Approximate values from a learned model for real and hypothetical materials (not first-principles results):

[ML-r2SCAN meta-GGA] Nb2 Y2 Zn5 (space group P4/mmm): electronic density of states at the Fermi level N(E_F) = 0.436 per eV per atom
[ML-r2SCAN+rVV10 shifted to the HSE06 gap] ordered SrBr1.5I0.5 (space group C2/m): reciprocal dispersive power = 32.4
[ML-HSE06 + spin-orbit coupling] interface of Al0.8125Ga0.1875P0.8125Sb0.1875 with AlGaAs (25% Al), strained to Ge (110): predicted bandgap of Al0.25Ga0.75As = 1.63 eV
[ML-r2SCAN+U+rVV10 shifted to the HSE06 gap] Br4 Fe1 Rb1 Tl1 (space group P2_1/m): predicted E_onset − E_g = 0.087 eV
[ML-r2SCAN meta-GGA] Mg2 Ru1 Sc6 (space group I4/mcm): Fermi-level spin polarization magnitude = 6.3 %
[ML-r2SCAN meta-GGA] Ge1 Ni1 Rh1 (space group P4/nmm): absorption cross section per unit volume of a small sphere in water from 400 to 700 nm = 13.0 μm²/μm³
[ML-r2SCAN meta-GGA] Fe4 Se1 (space group P-42_1c): atomisation energy per atom = 4.18 eV per atom
[ML-r2SCAN + spin-orbit coupling] Po2 Rb2 Se1 Zr1 (space group Cmcm): r2SCAN band gap with spin-orbit coupling = 0.46 eV